Estimates, from a fitted model

# ML-estimated lattice parameter c [nm]; ML-estimated incompressibility [GPa]; ML-estimated enthalpy of formation from the elements [eV per atom]; ML-estimated Debye θ [kelvin]
Nb3Te3P [P63/m] is 0.4515 75 -0.71 255
Zr2Bi5 [P4/mbm] is 0.4816 68 -0.39 174
YbZn1.95C0.05 [P6/mmm] is 0.573 56 -0.35 227
hexagonal Br$_3$Eu$_3$O$_6$W [P6$_3$/m] is 0.684 76 -2.8 260
hexagonal K$_3$Se$_{13}$Ta$_3$Ti$_2$ [P$\bar{6}$2m] is 0.925 26 -1.1 167
rhombohedral Mn$_{0.98}$Zn$_{0.02}$TiO$_3$ [R$\bar{3}$] is 1.517 170 -2.8 559
tetragonal Ca$_{0.24}$Na$_{0.76}$Fe$_2$As$_2$ [I4/mmm] is 1.296 56 -0.39 253
hexagonal Zn$_{0.4}$Mn$_{0.6}$Sb [P6$_3$/mmc] is 0.882 45 -0.19 241